# A fitted model's guesses for materials that may not exist (not first-principles results)

formula	functional	remark	electron barrier [eV]
Ti3C2Cl2 contact to 1L PdS2	ML-r2SCAN+rVV10 with HSE06 band edges	this method failed a lab check	0.64
WSi2(110) contact to 1L Sb2Te3	ML-r2SCAN+rVV10 with HSE06 band edges	this method failed a lab check	-0.22